# Estimates from a network trained on simulations

Task: estimate the ML-r²SCAN+rVV10 result for InN(11-20) (P63mc) on Sr2TiO4(001) (I4/mmm) (remark: this method failed a lab check).
Answer: separation work 1.44 J/m^2

Q: What does ML-r²SCAN+rVV10 give for BaNbO3(110) (Pm-3m) on GeO2(100) (P42/mnm) (remark: this method failed a lab check)?
A: The separation work is 2.06 J/m^2.